Estimates, from a fitted model

For each compound: ML-estimated enthalpy of formation from the elements [eV/atom]; ML-estimated highest optical mode frequency [wavenumbers]; ML-estimated atomic volume [Å³/atom]; ML-estimated thermal conductivity [W/(m K)]; ML-estimated θ_D [K]
PtIn | -0.55 179 19.33 43.6 234
Na3Sb6N11 | 0.17 878 16.17 5.0 295
GeAu3 | 0.01 161 17.03 24.8 146
Sn2CeSe6 | -0.9 225 26.9 1.31 188
antimony(V) bromide | -0.47 270 36.6 0.79 107
orthorhombic FeBrS (Pmmn) | -0.64 420 22.1 5.1 205
CoV3 | -0.18 357 12.84 32.9 535
BaSi2H8SeO12 | -1.8 2802 10.55 1.27 393